formula; symmetry; functional; predicted band gap [eV]
InLiO6Pb3; Cm; ML-HSE; 1.99
ScAl3C3; P63/mmc; ML-GW (G0W0 from HSE06); 0.90
C3Ge3La4W2; C2/c; ML-HSE; 0.00
PbSe2Sr; R-3m; ML-DD-r2SCANH with spin-orbit coupling; 1.99
BaK2O7Sb2; I4/mmm; ML-DD-r2SCANH; 3.86
CuRhTe4; P2/m; ML-HSE; 0.00
Al16N16O6Ti3; P-3; ML-HSE; 2.37
AlMoO3; R-3; ML-HSEsol; 3.37
AlMoNbO7; P2_12_12; ML-DD-RSH-CAM with spin-orbit coupling; 5.20
SrTe2; P2_1/c; ML-DD-r2SCANH with spin-orbit coupling; 0.97
AgBa4Te3; C2/m; ML-HSE; 0.00
AgF12Ta2; P-1; ML-HSE; 3.37
BCsMgO3; P2_13; ML-G0W0 with spin-orbit coupling; 7.57
S3Sb16; R-3m; ML-HSE; 0.00
CoLa2TeU2; P3; ML-GW (G0W0 from HSE06); 0.09
GeHgS5Zn2; P1; ML-HSE; 2.65
B3LaLi4O20Ti6; P-1; ML-HSE; 4.35
Al2MgP4Si; Pc; ML-HSE; 2.42
Be2Ge3O8; P2_1/c; ML-GW (G0W0 from r2SCAN); 5.89
Al2CuO4; I4_1/amd; ML-HSE; 2.93
AgMnSF2; P4/mmm; ML-HSE; 0.00
NpPt2S2Sn2; P6_3/mmc; ML-HSE; 0.00
BaLaO18SbV3Zn7; P2_1; ML-HSE; 2.54
AsBe9N9O3P2; P-1; ML-GW (G0W0 from r2SCAN); 4.95